Estimates for ideal, clean interfaces

surrogate r2SCAN+rVV10 predicts that a ZrIr3(100) [Pm-3m]/WC(10-10) [P-6m2] junction has a work of separation of 6.28 J m-2. surrogate r2SCAN+rVV10 predicts that Pnnm PtGe2(010) on Im-3m W(110) has a work of separation of 3.58 J m-2. surrogate r2SCAN+rVV10 predicts that a Fe4N(110) [Pm-3m]/GdGaO3(100) [Pnma] junction (remark: this method failed a lab check: work of separation) has a work of separation of 2.31 J m-2. surrogate r2SCAN+rVV10 predicts that a W2C(111) [Pbcn]/MgPd(100) [Pm-3m] junction has a work of separation of 3.79 J m-2. surrogate r2SCAN+rVV10 gives a Ti3SiC2(10-12) [P6_3/mmc]/Cs2HgO2(001) [I4/mmm] junction (remark: this method failed a lab check: work of separation) a work of separation of 1.19 J m-2. surrogate r2SCAN+rVV10 predicts that Pn-3m Ag2O(100) on P-3m1 ThCu2P2(0001) has a work of separation of 1.45 J m-2. surrogate r2SCAN+rVV10 predicts that a PtSn(10-11) [P6_3/mmc]/Nb(110) [Im-3m] junction has a work of separation of 3.5 J m-2. surrogate r2SCAN+rVV10 predicts that a TbTe(100) [Fm-3m]/VH2(111) [Fm-3m] junction has a work of separation of 1.03 J m-2. surrogate r2SCAN+rVV10 gives an Ir(111) [Fm-3m]/YNiBi(110) [F-43m] junction (remark: this method failed a lab check: work of separation) a work of separation of 3.24 J m-2. surrogate r2SCAN+rVV10 gives Na(110) on top of LaScO3(001) (orthorhombic perovskite type) (remark: this method failed a lab check: a work of adhesion's change between two substrates) a work of separation of 0.62 J m-2. surrogate r2SCAN+rVV10 predicts that Pb(001) on top of Nb2C(01−12) (anti-CdI2 type) (remark: this method has passed no lab check, and failed one on pairs that react) has a work of separation of 2.15 J m-2. surrogate r2SCAN+rVV10 gives a TiAl(001) [P4/mmm]/Cu2HgGeS4(103) [I-42m] junction (remark: this method failed a lab check: work of separation) a work of separation of 4.16 J m-2. surrogate r2SCAN+rVV10 gives Sb(0001) on top of Ti-ended Ti5Si3(10−11) (Mn5Si3 type) (remark: this method has passed no lab check, and failed one on pairs that react) a work of separation of 1.88 J m-2. surrogate r2SCAN+rVV10 predicts that a WSi2(001) [I4/mmm]/Hf2N2S(0001) [P-3m1] junction (remark: this method failed a lab check: work of separation) has a work of separation of 2.21 J m-2. surrogate r2SCAN+rVV10 gives R-3m PdCoO2(01-12) on Fm-3m VH2(110) a work of separation of 2.85 J m-2. surrogate r2SCAN+rVV10 predicts that P3121 IrGe4(0001) on P63mc ZnO(10-10) (remark: this method failed a lab check: work of separation) has a work of separation of 1.59 J m-2. surrogate r2SCAN+rVV10 predicts that an Y3Ge4(001) [Cmcm]/CuBr(110) [F-43m] junction (remark: this method failed a lab check: work of separation) has a work of separation of 1.32 J m-2. surrogate r2SCAN+rVV10 predicts that a W(111) [Im-3m]/AlAs(111)B [F-43m] junction (remark: this method failed a lab check: work of separation) has a work of separation of 3.23 J m-2. surrogate r2SCAN+rVV10 predicts that an AgScSe2(0001) [P-3m1]/MgBe2N2(0001) [P-3m1] junction has a work of separation of 0.78 J m-2. surrogate r2SCAN+rVV10 gives a NiAs(10-11) [P6_3/mmc]/Ti2AlN(0001) [P6_3/mmc] junction a work of separation of 4.52 J m-2. surrogate r2SCAN+rVV10 predicts that a Ru7B3(0001) [P6_3mc]/TiRu(100) [Pm-3m] junction has a work of separation of 5.61 J m-2. surrogate r2SCAN+rVV10 predicts that Pm-3m ScPd3(100) on Fd-3m LaPt2(110) has a work of separation of 3.01 J m-2. surrogate r2SCAN+rVV10 predicts that an AlAs(111)A [F-43m]/BaMg2Sb2(0001) [P-3m1] junction has a work of separation of 1.03 J m-2. surrogate r2SCAN+rVV10 gives Fd-3m LaRu2(110) on Fd-3m NdPt2(110) a work of separation of 4 J m-2.